Surrogate-model predictions

ML-estimated r2SCAN+rVV10 predicts that Fe (100) [Im-3m] deposited on Bi2Se3 (0001) [R-3m] (remark: this method failed a lab check: work of separation) has an ideal work of separation of 1.71 J/m². ML-estimated r2SCAN+rVV10 gives TaB2 (10-11) [P6/mmm] deposited on LiPb (11-20) [R-3m] an ideal work of separation of 1.5 J/m². ML-estimated r2SCAN+rVV10 gives Ti3InN (100) [Pm-3m] deposited on Cu2CdSiTe4 (001) [I-42m] (remark: this method failed a lab check: work of separation) an ideal work of separation of 2.23 J/m². ML-estimated r2SCAN+rVV10 gives P-3m1 PtSe2(0001) on P6/mmm NdGa2(10-11) an ideal work of separation of 1.15 J/m². ML-estimated r2SCAN+rVV10 gives ZnSe2 (100) [Pa-3] deposited on KZnF3 (100) [Pm-3m] an ideal work of separation of 0.4 J/m². ML-estimated r2SCAN+rVV10 gives GeAsSe (001) [Pnna] deposited on YN (100) [Fm-3m] an ideal work of separation of 0.6 J/m². ML-estimated r2SCAN+rVV10 gives a RuAl (110)/Ni2Si (100) (Co2Si type) stack (remark: this method has passed no lab check, and failed one on pairs that react) an ideal work of separation of 3.77 J/m². ML-estimated r2SCAN+rVV10 gives P-62m Pd2Ge(11-21) on F-43m GaN(110) (remark: this method failed a lab check: work of separation) an ideal work of separation of 1.92 J/m². ML-estimated r2SCAN+rVV10 gives Cmcm TiSi2(001) on Pm-3m Ni3Ge(100) an ideal work of separation of 5.01 J/m². ML-estimated r2SCAN+rVV10 gives CsGeI3 (11-20) [R3m] deposited on AcOBr (001) [P4/nmm] an ideal work of separation of 0.18 J/m². ML-estimated r2SCAN+rVV10 predicts that P63/mmc Lu(0001) on P63/mmc Tl(0001) has an ideal work of separation of 2.19 J/m². ML-estimated r2SCAN+rVV10 predicts that Nb5B6 (010) [Cmmm] deposited on NbAs (101) [I4_1md] has an ideal work of separation of 3.68 J/m². ML-estimated r2SCAN+rVV10 gives I41/a CaWO4(001) on Pbca ZnAs(100) an ideal work of separation of 0.46 J/m². ML-estimated r2SCAN+rVV10 gives Ba3SnO (100) [Pm-3m] deposited on YCrO3 (001) [Pnma] (remark: this method failed a lab check: work of separation) an ideal work of separation of 1.55 J/m². ML-estimated r2SCAN+rVV10 predicts that Fm-3m Li3Sb(111) on Fm-3m K2Pt(111) has an ideal work of separation of 0.57 J/m². ML-estimated r2SCAN+rVV10 predicts that MnAs (10-10) [P6_3/mmc] deposited on TiW (110) [Fd-3m] [bcc (110)] has an ideal work of separation of 2.97 J/m². ML-estimated r2SCAN+rVV10 predicts that Ni3Sn4 (100) [C2/m] deposited on Ta4AlC3 (0001) [P6_3/mmc] has an ideal work of separation of 3.6 J/m². ML-estimated r2SCAN+rVV10 gives an AgMg (110)/CdF2 (110) (fluorite type) stack (remark: this method failed a lab check: a work of adhesion's change between two substrates) an ideal work of separation of 1.98 J/m². ML-estimated r2SCAN+rVV10 predicts that Fm-3m DyH2(111) on P-6m2 NbN(10-10) has an ideal work of separation of 2.35 J/m². ML-estimated r2SCAN+rVV10 predicts that a Rh (001)/NaTaO3 (001) (orthorhombic perovskite type) stack (remark: this method failed a lab check: a work of adhesion's change between two substrates) has an ideal work of separation of 1.39 J/m². ML-estimated r2SCAN+rVV10 gives V (110) [Im-3m] deposited on KAuO2 (001) [Pmmm] (remark: this method failed a lab check: work of separation) an ideal work of separation of 0.32 J/m². ML-estimated r2SCAN+rVV10 predicts that AlGaAs2 (001) [P-4m2] [zincblende (100)] deposited on Cu2ZnSnS4 (001) [I-4] has an ideal work of separation of 1.49 J/m². ML-estimated r2SCAN+rVV10 gives a Pb (001)/ZnO (10−10) (wurtzite type) stack (remark: this method failed a lab check: a work of adhesion's change between two substrates) an ideal work of separation of 0.74 J/m². ML-estimated r2SCAN+rVV10 gives MgB2 (10-10) [P6/mmm] deposited on ZrRh3 (110) [Pm-3m] an ideal work of separation of 5.29 J/m². ML-estimated r2SCAN+rVV10 gives AgMg(110) on LiNbO3(11−20) (lithium niobate structure) (remark: this method failed a lab check: a work of adhesion's change between two substrates) an ideal work of separation of 1.2 J/m². ML-estimated r2SCAN+rVV10 gives Cmcm BaPd(010) on I4/mmm Gd2BiO2(101) an ideal work of separation of 1.04 J/m². ML-estimated r2SCAN+rVV10 gives ZnGeO3 (0001) [R-3] deposited on PbS (111) [Fm-3m] an ideal work of separation of 0.58 J/m². ML-estimated r2SCAN+rVV10 gives Cmcm TlI(010) on P6322 BaAl2O4(10-10) an ideal work of separation of 0.94 J/m². ML-estimated r2SCAN+rVV10 predicts that Nb2GaC (0001) [P6_3/mmc] deposited on KH (100) [Fm-3m] (remark: this method failed a lab check: work of separation) has an ideal work of separation of 0.83 J/m². ML-estimated r2SCAN+rVV10 predicts that BaAg2 (112) [Imma] deposited on Re (10-10) [P6_3/mmc] has an ideal work of separation of 2.42 J/m². ML-estimated r2SCAN+rVV10 gives YSi2 (001) [I4_1/amd] deposited on LaInO3 (100) [Pnma] (remark: this method failed a lab check: work of separation) an ideal work of separation of 1.52 J/m². ML-estimated r2SCAN+rVV10 gives a Mg (0001)/TiO2 (100) (rutile structure) stack (remark: this method failed a lab check: a work of adhesion's change between two substrates) an ideal work of separation of 1.27 J/m².